{"formula": "LaInS3", "sg": "Pnma, No. 62", "xc": "ML-DFT (r2SCAN)", "shear modulus μ [GPa]": 35.6}
{"formula": "β-AlGa0.5In0.5O3/β-Al1.25In0.5Ga0.25O3 heterojunction (substrate: β-Al0.75In0.5Ga0.75O3(001))", "xc": "an ML model of a dielectric-dependent hybrid + spin-orbit coupling", "remark": "this method failed a lab check", "CBO (β-Al1.25In0.5Ga0.25O3 − β-AlIn0.5Ga0.5O3) [eV]": 0.29}
{"formula": "Ta2MoN2", "sg": "I4/mmm, No. 139", "xc": "ML-DFT (r2SCAN)", "compression modulus [GPa]": 334}
{"formula": "Sr7CuZr8O24", "sg": "C2, No. 5", "xc": "ML-B3LYP", "heat of formation [eV/atom]": -3.39}
{"formula": "PbI2 monolayer/ZrSiSe", "xc": "ML-r²SCAN+rVV10", "unrelaxed interfacial cleavage energy [J m-2]": 0.21}
{"formula": "Ba2AgCo3F12", "sg": "C2/m, No. 12", "xc": "ML-hybrid DFT (HSE06)", "estimated E_gap [eV]": 1.89}
{"formula": "KNb0.5Ta0.5O3/KNbO3 heterojunction (substrate: LSAT(001))", "xc": "an ML model of a dielectric-dependent hybrid + spin-orbit coupling", "remark": "this method failed a lab check", "CBO (KNbO3 − KTa0.5Nb0.5O3) [eV]": -0.33}
{"formula": "Rh3W on amorphous SiO2", "xc": "ML-DFT (r2SCAN)", "remark": "a learned potential made the glass", "work of separation with slabs frozen at the interface geometry [J m-2]": 0.66}
{"formula": "Ge/In0.375Al0.25Ga0.375As on GaAs(110)", "xc": "ML-HSE06 + spin-orbit coupling", "remark": "this method failed a lab check", "CBO (In0.375Al0.25Ga0.375As − Ge) [eV]": 0.00}
{"formula": "a-AsSe (atomic ratio As:Se = 52:48)", "xc": "ML-r²SCAN+rVV10", "remark": "a learned potential made the glass", "density [g cm⁻³]": 4.46}
{"formula": "WSi2N4 monolayer/Rh(100)", "xc": "ML-r²SCAN+rVV10", "unrelaxed interfacial cleavage energy [J m-2]": 0.60}
{"formula": "Li3YP2", "sg": "P-3m1", "xc": "ML-DFT (r2SCAN)", "estimated E_gap [eV]": 0.53}
{"formula": "amorphous Si69La31 oxynitride with 6% N", "xc": "an ML model of a learned potential", "density [g cm⁻³]": 3.68}
{"formula": "NbMoO4", "sg": "Cmmm, No. 65", "case": "(221)-oriented surface", "xc": "ML-DFT (r2SCAN)", "VBM depth below vacuum [eV]": 4.84}
{"formula": "cubic TbHg(100)/tetragonal PdHg(110) stack", "xc": "ML-r²SCAN+rVV10", "remark": "this method failed a lab check", "ideal work of separation [J m-2]": 3.08}
{"formula": "CuH10V4O16", "sg": "P-1, No. 2", "xc": "ML-r²SCAN+rVV10", "effective mass of electrons [m0]": 17.1}